Estimates from a network trained on simulations for known or invented materials

ML-DFT-r2SCAN run on Hg4BeSe5 [I-4] finished: optical dielectric constant calculated with r2SCAN = 11.4
ML-DFT-r2SCAN run on SrTePdO5 [Pbca] finished: optical dielectric constant calculated with r2SCAN = 4.31
ML-DFT-r2SCAN run on In2GaAlAs4 [R3m] finished: optical dielectric constant calculated with r2SCAN = 11.3
ML-DFT-r2SCAN run on KEu18Np3V2O41 [I4/mcm] finished: optical dielectric constant calculated with r2SCAN = 5.34
ML-DFT-HSE06 run on PdBInS3 [I-4] finished: ε_inf = 8.9
ML-DFT-HSE06 run on C4H6N6O5 [P2_1] finished: ε_inf = 2.78
ML-r2SCAN+U and HSE06 run on HfZr2Cr2NiSnO12 [P-1] finished: ε_inf = 4.61
ML-HSE06, on the structure from r2SCAN+U run on Au3Cr7O12 [P-31m] finished: ε_inf = 6.16
ML-DFT-r2SCAN run on Cs2BaCaH6 [P2_1/c] finished: optical dielectric constant calculated with r2SCAN = 3.16
ML-DFT-r2SCAN run on β-lithium gallate finished: ε_inf = 3.12
ML-r2SCAN and PBEsol+U run on NaAlP2S6 [P-31c] finished: ε_inf = 5.10
ML-r2SCAN and HSE06 run on Mg2Fe2O5 [Cmcm] finished: ε_inf = 4.34
ML-DFT-r2SCAN run on Hf2N2S [P6_3/mmc] finished: ε_inf = 7.91
ML-DFT-r2SCAN run on tetragonal zinc orthotitanate finished: optical dielectric constant calculated with r2SCAN = 4.86
ML-DFT-HSE06 run on Ba4Be3C2N2O8 [P-6m2] finished: ε_inf = 3.16
ML-DFT-r2SCAN run on CaHf2SnS6 [P2_1] finished: optical dielectric constant calculated with r2SCAN = 7.98